Cr(110) on BaO-ended BaTiO3(001) (cubic perovskite structure); ML-r²SCAN+rVV10 with HSE06 band edges; n-type barrier height: 0.37 eV
Na(110) on TeO2(101) (paratellurite structure); ML-r²SCAN+rVV10 with HSE06 band edges; n-type barrier height: 1.05 eV
Ta(110) on GeO2(110) (rutile structure); ML-r²SCAN+rVV10 with HSE06 band edges; n-type barrier height: 0.49 eV
Au(111) deposited on ZnAl2O4(001) (spinel type); ML-r²SCAN+rVV10 with HSE06 band edges; n-type barrier height: 3.19 eV
CuPd(110) on KMgF3(110) (cubic perovskite structure); ML-r²SCAN+rVV10 with HSE06 band edges; n-type barrier height: 3.88 eV
Sb(0001) deposited on LaInO3(100) (orthorhombic perovskite type); ML-r²SCAN+rVV10 with HSE06 band edges; n-type barrier height: 1.46 eV
Na(110) on LiYF4(112) (scheelite structure); ML-r²SCAN+rVV10 with HSE06 band edges; n-type barrier height: 2.21 eV
Tl(0001) deposited on BaSO4(001) (baryte type); ML-r²SCAN+rVV10 with HSE06 band edges; n-type barrier height: 3.57 eV
Nb(110) on YF3(111) (β-YF3 structure); ML-r²SCAN+rVV10 with HSE06 band edges; n-type barrier height: 3.39 eV
Ti(0001) deposited on Mg2SiO4(100) (olivine type); ML-r²SCAN+rVV10 with HSE06 band edges; n-type barrier height: 2.07 eV
Al3Sc(111) deposited on TiO2(101) (anatase structure); ML-r²SCAN+rVV10 with HSE06 band edges; n-type barrier height: 0.04 eV
Ni(001) on LaAlO3(10−10) (rhombohedral perovskite structure); ML-r²SCAN+rVV10 with HSE06 band edges; n-type barrier height: 1.97 eV
Sb(0001) deposited on HfSiO4(100) (zircon type); ML-r²SCAN+rVV10 with HSE06 band edges; n-type barrier height: 2.67 eV
Ir(001) deposited on Ca-terminated CaTiO3(010) (orthorhombic perovskite type); ML-r²SCAN+rVV10 with HSE06 band edges; n-type barrier height: 1.22 eV
RuAl(110) deposited on NaTaO3(010) (orthorhombic perovskite type); ML-r²SCAN+rVV10 with HSE06 band edges; n-type barrier height: 0.36 eV
Ru(0001) on MgAl2O4(001) (spinel structure); ML-r²SCAN+rVV10 with HSE06 band edges; n-type barrier height: 3.33 eV